Machine-learning estimates, not calculations

| Formula | Space group | System | Functional | Result |
|---|---|---|---|---|
| beta-silicon nitride | P6₃/m | V(Si)-Na(Si) associate | ML-predicted HSE06 | binding energy Eb for Na(Si)′ + V(Si)′′ -> (Na(Si)–V(Si))′′′ (isolated defects minus complex) 1.22 eV |
| β-gallia | C2/m | Hᵢ-As(Ga) associate | ML-predicted HSE06 | binding energy Eb for neutral pair from neutral constituents (isolated defects minus complex) 0.44 eV |
| rhombohedral perovskite lanthanum aluminum oxide | - | In(Al)-Ca(La) associate | ML-estimated HSE06 | binding energy Eb for Ca(La)′ + In(Al)× -> (Ca(La)–In(Al))′ (isolated defects minus complex) 0.05 eV |
| cubic boron arsenide | - | Mg(B)-Ga(As) associate | ML-predicted HSE06 | binding energy Eb for neutral pair from neutral constituents (isolated defects minus complex) 0.58 eV |